Machine-learning estimates, not calculations

When TiGa₃(112) [I4/mmm]/TaB₂(10-11) [P6/mmm] is calculated with surrogate r²SCAN+rVV10, the W_sep is 2.45 J m⁻².
We ran surrogate r²SCAN+rVV10 on Pm-3m LaCd(110) on Cmcm InPO4(112) (remark: this method failed a lab check: work of separation) and found that its W_sep is 2.53 J m⁻².
We ran surrogate r²SCAN+rVV10 on P-3m1 TiTe2(0001) on C2/m Sc2Si2O7(110) (remark: this method failed a lab check: work of separation) and found that its W_sep is 0.3 J m⁻².
When Ta₂C(0001) [P-3m1]/RbI(110) [Fm-3m] is calculated with surrogate r²SCAN+rVV10 (remark: this method failed a lab check: work of separation), the W_sep is 0.51 J m⁻².
When TmAu(111) [Pm-3m]/MoO₂(100) [P2₁/c] is calculated with surrogate r²SCAN+rVV10, the W_sep is 2.65 J m⁻².
When CaO₂(001) [I4/mmm]/Y₆WO₁₂(01-12) [R-3] is calculated with surrogate r²SCAN+rVV10, the W_sep is 1.03 J m⁻².
When VB₂(10-11) [P6/mmm]/Nb₃B₂(111) [P4/mbm] is calculated with surrogate r²SCAN+rVV10, the W_sep is 4.23 J m⁻².
We ran surrogate r²SCAN+rVV10 on P6/mmm TiB2(10-12) on I4/mmm SrGa4(112) and found that its W_sep is 2.58 J m⁻².
When Ir(111) [Fm-3m]/ZrRh₃(111) [Pm-3m] is calculated with surrogate r²SCAN+rVV10, the W_sep is 5.6 J m⁻².
When Pm-3m HfIr3(111) on Pm-3m ZrIr3(100) is calculated with surrogate r²SCAN+rVV10, the W_sep is 5.27 J m⁻².
When Au(111) [Fm-3m]/Hf₃Ge₂(100) [P4/mbm] is calculated with surrogate r²SCAN+rVV10, the W_sep is 3.37 J m⁻².
When P42/mnm CoGa3(001) on P-31c Ti6O(0001) is calculated with surrogate r²SCAN+rVV10, the W_sep is 3.84 J m⁻².
When P42/mnm MoO2(101) on Pm-3m Pd3Sn(111) is calculated with surrogate r²SCAN+rVV10, the W_sep is 1.86 J m⁻².
We ran surrogate r²SCAN+rVV10 on TaS₃(10-2) [P2₁/m]/K₂PtCl₆(100) [Fm-3m] (remark: this method failed a lab check: work of separation) and found that its W_sep is 0.15 J m⁻².
When TiAlN₂(001) [P4/mmm] [rock salt (100)]/ZrRu(100) [Pm-3m] is calculated with surrogate r²SCAN+rVV10, the W_sep is 3.73 J m⁻².
We ran surrogate r²SCAN+rVV10 on GaO₂H(100) [Pnma]/Te₂SO₇(010) [Pmn2₁] and found that its W_sep is 0.27 J m⁻².
When ZnGa₂O₄(110) [Fd-3m]/Xe(110) [Fm-3m] is calculated with surrogate r²SCAN+rVV10, the W_sep is 0.29 J m⁻².
We ran surrogate r²SCAN+rVV10 on the interface between NiAl(110) and Mo-terminated MoB₂(0001) (remark: this method has passed no lab check, and failed one on pairs that react) and found that its W_sep is 4.17 J m⁻².
We ran surrogate r²SCAN+rVV10 on SrBiO₃(010) [P2₁/c]/AlSb(110) [F-43m] and found that its W_sep is 2.34 J m⁻².
We ran surrogate r²SCAN+rVV10 on Pm-3m TiTc(110) on Fd-3m Si(110) (remark: this method failed a lab check: work of separation) and found that its W_sep is 4.3 J m⁻².
We ran surrogate r²SCAN+rVV10 on Gd₂BiO₂(103) [I4/mmm]/LiBr(110) [Fm-3m] (remark: this method failed a lab check: work of separation) and found that its W_sep is 0.57 J m⁻².
When the interface between Pt₃Sn(111) and BaO-terminated BaTiO₃(001) is calculated with surrogate r²SCAN+rVV10 (remark: this method failed a lab check: a work of adhesion's change between two substrates), the W_sep is 0.86 J m⁻².
We ran surrogate r²SCAN+rVV10 on Fm-3m CoSi2(111) on Fm-3m DyH2(111) and found that its W_sep is 2.92 J m⁻².
When NbB₂(0001) [P6/mmm]/Hf₅Si₃(0001) [P6₃/mcm] is calculated with surrogate r²SCAN+rVV10, the W_sep is 5.01 J m⁻².
We ran surrogate r²SCAN+rVV10 on TaO₂(110) [P4₂/mnm]/CaCN₂(01-12) [R-3m] (remark: this method failed a lab check: work of separation) and found that its W_sep is 1.2 J m⁻².
When TaIr₃(111) [Pm-3m]/Ti₂GaC(0001) [P6₃/mmc] is calculated with surrogate r²SCAN+rVV10, the W_sep is 5.62 J m⁻².
We ran surrogate r²SCAN+rVV10 on Co(110) [Fm-3m]/Sr₂SnS₄(100) [Ama2] (remark: this method failed a lab check: work of separation) and found that its W_sep is 1.46 J m⁻².
We ran surrogate r²SCAN+rVV10 on P63/mmc Os(0001) on C2/c Cu6Sn5(100) and found that its W_sep is 3.38 J m⁻².
We ran surrogate r²SCAN+rVV10 on Pd₁₃Te₃(111) [Fd-3m]/TiRe(111) [Pm-3m] and found that its W_sep is 5.29 J m⁻².
When SiO₂(10-10) [P3₂21]/Ar(110) [Fm-3m] is calculated with surrogate r²SCAN+rVV10, the W_sep is 0.15 J m⁻².
We ran surrogate r²SCAN+rVV10 on HfN(100) [Fm-3m]/BiPO₄(10-10) [P3₁21] (remark: this method failed a lab check: work of separation) and found that its W_sep is 2.32 J m⁻².
We ran surrogate r²SCAN+rVV10 on Ti₃InN(111) [Pm-3m]/ScGe(001) [Cmcm] and found that its W_sep is 2.58 J m⁻².